Values estimated by a neural network:

Compound, Method, Remark, Formation energy [eV atom⁻¹]
"non-crystalline B13C42H45 (at.%, 2.076 g/cm3)", ML-r2SCAN+rVV10, a learned potential made the glass, 0.19
a-Ti55Nb29Si16, ML-r2SCAN, a learned potential made the glass, -0.16
amorphous N69Ge15In10Ga6 oxide, ML-r2SCAN+rVV10, a learned potential made the glass, -1.34
a-Zn56Ni44, ML-r2SCAN, a learned potential made the glass, -0.09
a-Co56Al35Hf7C2, ML-r2SCAN, a learned potential made the glass, -0.18
non-crystalline Mg11Se89, ML-r2SCAN+rVV10, a learned potential made the glass, -0.11
non-crystalline Al0.63B0.37O1.245N0.17, ML-r2SCAN+rVV10, a learned potential made the glass, -2.72
non-crystalline (SnO2)0.88(Bi2O3)0.047(GeO2)0.073, ML-r2SCAN+rVV10, a learned potential made the glass, -1.71
amorphous Al56Ag34Ga10 oxide, ML-r2SCAN+rVV10, a learned potential made the glass, -2.41
non-crystalline Mg0.66Si0.18K0.16O0.633N0.312, ML-r2SCAN+rVV10, a learned potential made the glass, -2.11
non-crystalline Si0.88Zr0.12O1.381N0.413, ML-r2SCAN+rVV10, a learned potential made the glass, -2.52
non-crystalline (ZrO2)0.621(La2O3)0.149(SrO)0.23, ML-r2SCAN+rVV10, a learned potential made the glass, -3.63
non-crystalline Al0.46Si0.31Lu0.18Zr0.05O1.328N0.234, ML-r2SCAN+rVV10, a learned potential made the glass, -2.94
non-crystalline (TiO2)0.889(Ga2O3)0.078(In2O3)0.033, ML-r2SCAN+rVV10, a learned potential made the glass, -3.08
non-crystalline Ga9Ge10Se81, ML-r2SCAN+rVV10, a learned potential made the glass, -0.14
amorphous Sb46As5S21Se28, ML-r2SCAN+rVV10, a learned potential made the glass, -0.12